These calculated values have been blurred a little, so none is exact

Crystal; Space group; System; Method; Remark; Result
HfZrO4; Pc; F on O's site next to Y on Hf's site, an ordered alloy; approximate HSE06; -; binding energy of the complex (> 0 is attractive) for F_O^+ + Y_Hf^- -> (F_O–Y_Hf)^0 -0.04 eV
germanium; -; V_Ge-Al_Ge pair; approximate HSE06; -; binding energy of the complex (> 0 is attractive) for Al_Ge^- + V_Ge^2- -> (Al_Ge–V_Ge)^3- 0.83 eV
alpha-quartz SiO2; P3221; F on O's site next to S on O's site; approximate HSE06; the host may rearrange around F_O–S_O(+2); binding energy of the complex (> 0 is attractive) for F_O^+ + S_O^+ -> (F_O–S_O)^2+ -0.82 eV
IGZO; P2/m; Sn_In-Al_Ga pair, an ordered alloy; approximate HSE06; -; binding energy of the complex (> 0 is attractive) for Fermi level in the middle of the gap -0.13 eV
alpha-aluminum oxide; R-3c; Ca_Al-C_O pair; approximate HSE06; -; binding energy of the complex (> 0 is attractive) for neutral pair from neutral constituents 2.83 eV